According to ML-r²SCAN, Pt3Cu4Ga2 [C2/m] has a reflectance at 650 nm of 63.5 %.
According to ML-r²SCAN, La2IrAu [Cm] has a reflectance at 650 nm of 47.1 %.
According to ML-r²SCAN, InGe2B8W6Au4 [I4/m] has a reflectance at 650 nm of 53.2 %.
According to ML-r²SCAN, Ga2Cu2Pd2ZrNb [P-4m2] has a reflectance at 650 nm of 49.0 %.
At the ML-r²SCAN level, Ir5LaAl6 [Cmmm] shows a reflectance at 650 nm of 51.6 %.
At the ML-r²SCAN level, Nb4In2Fe8As3PbC6 [P-6m2] shows a reflectance at 650 nm of 52.1 %.
According to ML-r²SCAN, Sr3NiIn10 [Pmmm] has a reflectance at 650 nm of 63.2 %.
At the ML-r²SCAN level, Zr6Nb2Zn3Ga6B7 [P-4m2] shows a reflectance at 650 nm of 51.8 %.
According to ML-r²SCAN, Pt2RuPdAl4 [P-6m2] has a reflectance at 650 nm of 53.3 %.
According to ML-r²SCAN, Ho3Ga18Ag7Pt [Fm-3m] has a reflectance at 650 nm of 67.6 %.
According to ML-r²SCAN, Bi2In8Zn [C2/m] has a reflectance at 650 nm of 82.0 %.
At the ML-r²SCAN level, Au4GaSn5 [Immm] shows a reflectance at 650 nm of 75.6 %.
At the ML-r²SCAN level, Ni6Ge2Si [P-62m] shows a reflectance at 650 nm of 58.7 %.
At the ML-r²SCAN level, InSc3CN [P-3m1] shows a reflectance at 650 nm of 49.8 %.
According to ML-r²SCAN, Zn5Pd9Ba4 [R-3m] has a reflectance at 650 nm of 51.2 %.
According to ML-r²SCAN, MgZrYC3 [P2_1/m] has a reflectance at 650 nm of 40.8 %.
According to ML-r²SCAN, ordered LaGe0.5Si0.5 [P2_1/m] has a reflectance at 650 nm of 45.5 %.
According to ML-r²SCAN, ZnPt3Y2Ge4 [P-4m2] has a reflectance at 650 nm of 47.0 %.
According to ML-r²SCAN, NiMo3V4 [Pmmm] has a reflectance at 650 nm of 65.5 %.
According to ML-r²SCAN, Pt4Li3H12 [Im-3m] has a reflectance at 650 nm of 64.9 %.
At the ML-r²SCAN level, SnCuBa [P2_13] shows a reflectance at 650 nm of 50.4 %.
According to ML-r²SCAN, CdPd2Ag2 [P4/mbm] has a reflectance at 650 nm of 59.0 %.
At the ML-r²SCAN level, NdCuCd2 [Cmcm] shows a reflectance at 650 nm of 56.6 %.
According to ML-r²SCAN, Rh2InAl3 [Fmmm] has a reflectance at 650 nm of 50.6 %.